# Neural-network predictions for possibly hypothetical materials (not simulated directly)

Formula	Space group	Method	Mean linear thermal expansion coefficient at 300 K from r2SCAN [ppm/K]
Mn2GeO4	Pnma	ML-r2SCAN, quasi-harmonic to first order	9.9